Estimates for ideal, clean interfaces

[ML-r2SCAN+rVV10] cubic C(100)/orthorhombic Gd3NbO7(010) interface: W_sep = 2.7 J m-2
[ML-r2SCAN+rVV10] monoclinic CuAl(001)/tetragonal SnF4(001) interface (remark: this method failed a lab check: work of separation): W_sep = 1.68 J m-2
[ML-r2SCAN+rVV10] cubic TbZn(110)/orthorhombic LaRh(010) interface: W_sep = 1.7 J m-2
[ML-r2SCAN+rVV10] cubic Mg2GeO4(110)/orthorhombic CaZrO3(001) interface: W_sep = 2.87 J m-2
[ML-r2SCAN+rVV10] cubic Ta(110)/cubic CdTe(110) interface (remark: this method failed a lab check: work of separation): W_sep = 1.89 J m-2
[ML-r2SCAN+rVV10] tetragonal TiGa3(001)/hexagonal Mg(0001) interface: W_sep = 2.07 J m-2
[ML-r2SCAN+rVV10] orthorhombic TaNi3(001)/cubic SrTiO3(110) interface (remark: this method failed a lab check: work of separation): W_sep = 1.58 J m-2
[ML-r2SCAN+rVV10] orthorhombic NiGe(101)/cubic AlAs(111)B interface (remark: this method failed a lab check: work of separation): W_sep = 1.76 J m-2
[ML-r2SCAN+rVV10] hexagonal NbB2(0001)/tetragonal SrBr2(100) interface (remark: this method failed a lab check: work of separation): W_sep = 0.83 J m-2
[ML-r2SCAN+rVV10] tetragonal CdSnAs2(100)/tetragonal KN3(001) interface: W_sep = 0.45 J m-2
[ML-r2SCAN+rVV10] cubic ZrN(100)/orthorhombic InGaN2(010) [wurtzite (10-10)] interface (remark: this method failed a lab check: work of separation): W_sep = 2.12 J m-2
[ML-r2SCAN+rVV10] cubic Th(100)/orthorhombic SrSi6N8(010) interface (remark: this method failed a lab check: work of separation): W_sep = 2.45 J m-2
[ML-r2SCAN+rVV10] hexagonal YSi2(10-10)/cubic SmRh(110) interface: W_sep = 2.68 J m-2
[ML-r2SCAN+rVV10] Re(0001) on O-ended PdCoO2(0001) (delafossite structure) (remark: this method has passed no lab check, and failed one on pairs that react): W_sep = 3.86 J m-2
[ML-r2SCAN+rVV10] rhombohedral RhF3(01-12)/cubic Na2Se(111) interface: W_sep = 1.09 J m-2
[ML-r2SCAN+rVV10] tetragonal Ta5Si3(110)/trigonal SiO2(01-11) interface (remark: this method failed a lab check: work of separation): W_sep = 2.58 J m-2
[ML-r2SCAN+rVV10] tetragonal ZnSnP2(100)/tetragonal SrWO4(001) interface: W_sep = 0.44 J m-2
[ML-r2SCAN+rVV10] rhombohedral TiNb3O6(10-11)/tetragonal MgGeP2(110) interface: W_sep = 1.22 J m-2
[ML-r2SCAN+rVV10] monoclinic TaON(11-1)/cubic PbTe(100) interface: W_sep = 0.58 J m-2
[ML-r2SCAN+rVV10] orthorhombic Cu3Al(021)/rhombohedral KSmS2(0001) interface (remark: this method failed a lab check: work of separation): W_sep = 0.36 J m-2
[ML-r2SCAN+rVV10] cubic Cu3VSe4(110)/orthorhombic LaInO3(100) interface: W_sep = 0.93 J m-2
[ML-r2SCAN+rVV10] cubic Nb3Sn(110)/cubic K2S(110) interface (remark: this method failed a lab check: work of separation): W_sep = 1.35 J m-2
[ML-r2SCAN+rVV10] orthorhombic YGe3(010)/trigonal SnSe2(0001) interface (remark: this method failed a lab check: work of separation): W_sep = 2.19 J m-2
[ML-r2SCAN+rVV10] cubic Ag(100)/monoclinic BiSe2(100) interface (remark: this method failed a lab check: work of separation): W_sep = 1.18 J m-2